A fitted model's guesses for possibly hypothetical materials.

ML-DFT (r2SCAN) run on Co8Ni3P5 (Immm, #71) finished: bulk resistivity times mean free path along the axis where the product is largest = 37.5 ×10⁻¹⁶ Ω m²
ML-DFT (r2SCAN) run on Y3Ni2As3 (Cmcm, #63) finished: bulk resistivity times mean free path along the axis where the product is largest = 55 ×10⁻¹⁶ Ω m²
ML-DFT (r2SCAN) run on Pu2As5Pd3Rh15 (R-3m, #166) finished: bulk resistivity times mean free path along the axis where the product is largest = 29.0 ×10⁻¹⁶ Ω m²
ML-DFT (r2SCAN) run on Sr2MgGaP7Rh10 (P21/c, #14) finished: bulk resistivity times mean free path along the axis where the product is largest = 51 ×10⁻¹⁶ Ω m²
ML-DFT (r2SCAN) run on Ba2InMg (P4mm) finished: bulk resistivity times mean free path along the axis where the product is largest = 77 ×10⁻¹⁶ Ω m²
ML-DFT (r2SCAN) run on SrNi2Ga9 (P6/mmm, #191) finished: bulk resistivity times mean free path along the axis where the product is largest = 17.2 ×10⁻¹⁶ Ω m²
ML-DFT (r2SCAN) run on Fe8IrAl2 (Immm, #71) finished: bulk resistivity times mean free path along the axis where the product is largest = 16.6 ×10⁻¹⁶ Ω m²
ML-DFT (r2SCAN) run on Ba3Hf2Ag3Pt2 (I-42m, #121) finished: bulk resistivity times mean free path along the axis where the product is largest = 52 ×10⁻¹⁶ Ω m²
ML-DFT (r2SCAN) run on Nb4Zn3Fe4Au (Pmmm, #47) finished: bulk resistivity times mean free path along the axis where the product is largest = 39.3 ×10⁻¹⁶ Ω m²
ML-r²SCAN+rVV10 run on La4GeTe2 (Cmcm, #63) finished: bulk resistivity times mean free path along the axis where the product is largest = 62 ×10⁻¹⁶ Ω m²
ML-DFT (r2SCAN) run on Mg3GeLa12 (P4/mmm) finished: bulk resistivity times mean free path along the axis where the product is largest = 23.7 ×10⁻¹⁶ Ω m²
ML-DFT (r2SCAN) run on PrNd3Mg12Pd6Au15 (P2/m, #10) finished: bulk resistivity times mean free path along the axis where the product is largest = 22.4 ×10⁻¹⁶ Ω m²
ML-DFT (r2SCAN) run on SmIr4Si2 (P42/mnm, #136) finished: bulk resistivity times mean free path along the axis where the product is largest = 24.0 ×10⁻¹⁶ Ω m²
ML-DFT (r2SCAN) run on Sr2Mg16Ga (R3m, #160) finished: bulk resistivity times mean free path along the axis where the product is largest = 25.6 ×10⁻¹⁶ Ω m²
ML-r²SCAN+rVV10 run on In7SnBi5 (Pmm2, #25) finished: bulk resistivity times mean free path along the axis where the product is largest = 24.4 ×10⁻¹⁶ Ω m²
ML-DFT (r2SCAN) run on YHfFe5SiP2 (R3, #146) finished: bulk resistivity times mean free path along the axis where the product is largest = 42.8 ×10⁻¹⁶ Ω m²
ML-DFT (r2SCAN) run on Ca2BaPt4P3 (P-4m2, #115) finished: bulk resistivity times mean free path along the axis where the product is largest = 37.4 ×10⁻¹⁶ Ω m²
ML-DFT (r2SCAN) run on Mg8Hf (I41/acd, #142) finished: bulk resistivity times mean free path along the axis where the product is largest = 22.3 ×10⁻¹⁶ Ω m²
ML-DFT (r2SCAN) run on SrPdAuAs2 (P4/nmm) finished: bulk resistivity times mean free path along the axis where the product is largest = 38.6 ×10⁻¹⁶ Ω m²
ML-DFT (r2SCAN) run on LaMg2Pt2 (C2/m, #12) finished: bulk resistivity times mean free path along the axis where the product is largest = 22.0 ×10⁻¹⁶ Ω m²
ML-DFT (r2SCAN) run on Mg4Ru5Ga (P4/mmm) finished: bulk resistivity times mean free path along the axis where the product is largest = 17.0 ×10⁻¹⁶ Ω m²
ML-DFT (r2SCAN) run on Mg2NbIr (P4mm, #99) finished: bulk resistivity times mean free path along the axis where the product is largest = 35.7 ×10⁻¹⁶ Ω m²
ML-DFT (r2SCAN) run on Hf3In2Ga (P-1, #2) finished: bulk resistivity times mean free path along the axis where the product is largest = 27.6 ×10⁻¹⁶ Ω m²
ML-DFT (r2SCAN) run on Y2FeAuP4 (Amm2, #38) finished: bulk resistivity times mean free path along the axis where the product is largest = 99 ×10⁻¹⁶ Ω m²
ML-DFT (r2SCAN) run on HfZr2Fe9 (R-3m, #166) finished: bulk resistivity times mean free path along the axis where the product is largest = 23.9 ×10⁻¹⁶ Ω m²
ML-DFT (r2SCAN) run on yttrium disilicide (I41/amd, #141) finished: bulk resistivity times mean free path along the axis where the product is largest = 15.1 ×10⁻¹⁶ Ω m²
ML-DFT (r2SCAN) run on Ir2NiAg3 (Pmm2, #25) finished: bulk resistivity times mean free path along the axis where the product is largest = 24.2 ×10⁻¹⁶ Ω m²
ML-DFT (r2SCAN) run on Ba4W (Pm, #6) finished: bulk resistivity times mean free path along the axis where the product is largest = 107 ×10⁻¹⁶ Ω m²
ML-DFT (r2SCAN) run on ThPt2 (P6/mmm, #191) finished: bulk resistivity times mean free path along the axis where the product is largest = 17.9 ×10⁻¹⁶ Ω m²
ML-DFT (r2SCAN) run on Ag7Te2S2 (C2/m, #12) finished: bulk resistivity times mean free path along the axis where the product is largest = 78 ×10⁻¹⁶ Ω m²
ML-DFT (r2SCAN) run on Co7Al3 (C2/m) finished: bulk resistivity times mean free path along the axis where the product is largest = 13.8 ×10⁻¹⁶ Ω m²
ML-DFT (r2SCAN) run on SrAgAl (Pnma, #62) finished: bulk resistivity times mean free path along the axis where the product is largest = 38.5 ×10⁻¹⁶ Ω m²